Output of a DFT surrogate for real and hypothetical materials

We ran ML-HSE on YK6O8Cl (Pmma) and found that its predicted band gap is 3.8 eV.
When AlAs$_{2}$GaO$_{8}$ (P$\bar{1}$) is calculated with ML-HSE, the predicted band gap is 4.0 eV.
We ran ML-HSE on Ba$_{4}$GeSe$_{8}$Si (Pmc2$_{1}$) and found that its predicted band gap is 2.6 eV.
We ran ML-HSE06+D3 on AsCs$_{2}$Na (P6$_{3}$/mmc) and found that its predicted band gap is 0.8 eV.
When CaZnTc2O6 (P21/c) is calculated with ML-HSE, the predicted band gap is 2.8 eV.
When Ca$_{8}$Ga$_{15}$InO$_{32}$ (Pm) is calculated with ML-HSE, the predicted band gap is 4.6 eV.
We ran ML-HSE on Au$_{8}$Ga$_{2}$PdPt (Cm) and found that its predicted band gap is 0.0 eV.
We ran ML-GW (G₀W₀@r2SCAN) on I$_{3}$Na$_{7}$O$_{2}$ (I4/mmm) and found that its predicted band gap is 4.5 eV.
When Na2DyReO6 (P21/c) is calculated with ML-HSE (remark: 4f levels left out), the predicted band gap is 3.1 eV.
When InMgIrO6 (P312) is calculated with ML-HSE, the predicted band gap is 0.1 eV.
When C36H34CoI2O6 (P-1) is calculated with ML-HSE, the predicted band gap is 3.2 eV.
When Sr2PbB6O12 (R-3) is calculated with ML-HSE, the predicted band gap is 5.6 eV.
We ran ML-HSE on C$_{12}$H$_{20}$Cl$_{2}$TeS$_{2}$ (I4mm) and found that its predicted band gap is 3.7 eV.
We ran ML-HSE on MgH2PbS6 (Pccn) and found that its predicted band gap is 2.0 eV.
When AgAsEuO (P4/nmm) is calculated with ML-HSE, the predicted band gap is 0.0 eV.
When C34H28N4 (C2/m) is calculated with ML-HSE, the predicted band gap is 3.4 eV.